Estimates, from a fitted model

Near room temperature, the ML-estimated band gap of HfCu2Mo2SeO9 is 1.7 eV.
Near room temperature, the ML-estimated band gap of VReS4 is 0.69 eV.